Estimated by a model fitted to DFT

We ran surrogate HSE06 hybrid DFT on the complex formed by a missing Hf atom and an Y dopant on a Hf site in HZO (Pc, no. 7) (an ordered alloy) (remark: shallow levels aren't counted) and found that its transition level above valence band (-2/-3) is 1.92 eV.